AgAuSc<sub>2</sub>O<sub>4</sub> (10-12) (P-3m1), from the bulk band edges by ML-HSE06 -> E<sub>vac</sub> − E<sub>VBM</sub> 5.01 eV
BaMg2Ti2O7 (Imm2), (101) surface, from the bulk band edges by ML-r2SCAN -> E<sub>vac</sub> − E<sub>VBM</sub> 5.10 eV
SrAl<sub>2</sub>CO<sub>3</sub>N<sub>2</sub> (102) (P2<sub>1</sub>2<sub>1</sub>2<sub>1</sub>), from the bulk band edges by ML-r2SCAN -> E<sub>vac</sub> − E<sub>VBM</sub> 6.05 eV
InAlF6 (R-3), (11-20) surface, from the bulk band edges by ML-r2SCAN -> E<sub>vac</sub> − E<sub>VBM</sub> 11.52 eV
BaMnSc<sub>2</sub>S<sub>5</sub> (130) (Cmcm), from the bulk band edges by ML-r2SCAN -> E<sub>vac</sub> − E<sub>VBM</sub> 4.79 eV
Ag<sub>2</sub>ZnSiTe<sub>4</sub> (001) (I-42m), from the bulk band edges by ML-r2SCAN+rVV10 -> E<sub>vac</sub> − E<sub>VBM</sub> 4.58 eV
LuCu<sub>2</sub>O<sub>4</sub> (100) (C2/c), from the bulk band edges by ML-HSE06 -> E<sub>vac</sub> − E<sub>VBM</sub> 6.76 eV
LiLaYTaO<sub>6</sub> (110) (Pc), from the bulk band edges by ML-r2SCAN -> E<sub>vac</sub> − E<sub>VBM</sub> 6.00 eV
Sn<sub>4</sub>H<sub>14</sub>MgCl<sub>4</sub>N<sub>2</sub> (010) (P2<sub>1</sub>/c), from the bulk band edges by ML-r2SCAN+rVV10 -> E<sub>vac</sub> − E<sub>VBM</sub> 5.70 eV
C4H7LiO2 (P21/c), (100) surface, from the bulk band edges by ML-HSE06 -> E<sub>vac</sub> − E<sub>VBM</sub> 6.56 eV
Ca<sub>3</sub>SiO<sub>5</sub> (101) (P4/ncc), from the bulk band edges by ML-HSE06 -> E<sub>vac</sub> − E<sub>VBM</sub> 6.21 eV
CsZn4CdB3O10 (P2/c, no. 13), (10-1) slab, from the bulk band edges by ML-r2SCAN+U -> E<sub>vac</sub> − E<sub>VBM</sub> 6.24 eV
K<sub>2</sub>MgSb(SH)S<sub>3</sub> (001) (P-1), from the bulk band edges by ML-r2SCAN+rVV10 -> E<sub>vac</sub> − E<sub>VBM</sub> 5.03 eV
Rb<sub>2</sub>Se (010) (P2), from the bulk band edges by ML-HSE06 -> E<sub>vac</sub> − E<sub>VBM</sub> 3.55 eV
Ag<sub>2</sub>SO<sub>4</sub> (111) (Fddd), from the bulk band edges by ML-r2SCAN -> E<sub>vac</sub> − E<sub>VBM</sub> 5.68 eV
Ca3 Ce2 N6 Pu1(100) surface (C2/m), from the bulk band edges by ML-r2SCAN -> E<sub>vac</sub> − E<sub>VBM</sub> 3.01 eV